A fitted model's guesses (not simulated directly).

Formula, Space group, Method, Birefringence Δn at 589 nm
Ca2Ag2SiO5, P-1, ML-r²SCAN shifted to the HSE06 gap, 0.08
Rb3Pu(AsO4)2, C2/m, ML-r²SCAN shifted to the HSE06 gap, 0.03
Cs5PaSe5, C2, ML-r²SCAN+rVV10 shifted to the HSE06 gap, 0.08
RaCu2Sb2S6, P-1, ML-r²SCAN+rVV10 shifted to the HSE06 gap, 0.8